Estimates, from a fitted model

# ML-estimated static relative permittivity; ML-estimated melting point [K]
SGaI7Pb3 19.1, 653
Ca2ZnWO6 [P21/c] 22.4, 1891
CsAl2V5O16 8.9, 1277
Tl3As0.9P0.1Se3 25.8, 571
NiSi3SnO9 6.4, 1791
La6Si6CO23 11.7, 1786